Learned estimates of DFT results for real and hypothetical materials (not first-principles results):

## In0.5Ga0.5As0.1875P0.8125/InGaAs (43.75% In) interface on GaAs(001)
ML-HSE06 + spin-orbit coupling results
remark: this method failed a lab check
valence band offset (first layer relative to the second layer): -0.49 eV

## CdZnO (25% Cd)/AlGaN (50% Al) interface on GaN(0001)
ML-HSE06 + spin-orbit coupling results
remark: this method failed a lab check
valence band offset (first layer relative to the second layer): 0.54 eV

## In0.4375Ga0.5625As0.4375Sb0.5625/In0.375Al0.625As0.5Sb0.5 on InP(001)
ML-HSE06 + spin-orbit coupling results
remark: this method failed a lab check
valence band offset (first layer relative to the second layer): 0.36 eV

## InAsP (6.25% P)/AlAsSb (50% Sb) interface on InP(001)
ML-HSE06 + spin-orbit coupling results
remark: this method failed a lab check
valence band offset (first layer relative to the second layer): 0.15 eV